- Mn3CuPo4 [Pccm], (010) surface: an ML model of the study of adsorption in HSE06 (starting from r²SCAN's structures) adsorption energy E_ads of CO calculated with the HSE06 hybrid functional -0.32 eV
- YVRh2Bi2 [Pmn21]: ML-r2SCAN bulk modulus 112 GPa
- ordered Zr0.5Hf0.5O [Pmmn, No. 59], (001) surface plane: ML-r2SCAN WF 3.43 eV
- AlCrGe [Fdd2, No. 43]: ML-r2SCAN room-temperature resistivity 61 μΩ-cm
- Ca2In2Se5 [P-3m1, No. 164], (0001) surface plane: ML-r2SCAN surface formation energy 0.04 J/m²
- AgCuSe2(103) [I-42d] covered by hexagonal CdS(11-20): ML-r²SCAN+rVV10 with HSE06 band edges valence-band offset (film minus the substrate) -0.86 eV
- CaB2O4 [P21/c], (001) surface, from the bulk band edges: ML-r2SCAN ionization potential (IP) 7.10 eV
- AgO3P [P21/c, No. 14], Ag-on-P antisite: ML-DD-RSH-CAM (remark: further charges may be stable) E(-1/0) - E_VBM 2.36 eV
- Sn/GaN(0001) stack: ML-r²SCAN with HSE06 band edges (remark: this method failed a lab check) n-SBH 0.91 eV
- HgO2Sr [R-3m, No. 166]: ML-r2SCAN modulus of elasticity in shear 13.7 GPa
- CoNbO4 [P2/c], (010) surface, from the bulk band edges: ML-HSE06 ionization potential (IP) 8.17 eV
- MgRh31 [Pm-3m, No. 221]: ML-r2SCAN plasma energy ħω_p 6.88 eV